formula; space group; theory; result
RbLi₆TaO₆; R3̄m; ML-r2SCAN; total infrared intensity 8930 km/mol
LaSc₃N₄; Pmn2₁; ML-HSE06; predicted smallest valence-to-conduction band separation at the same k-point 2.39 eV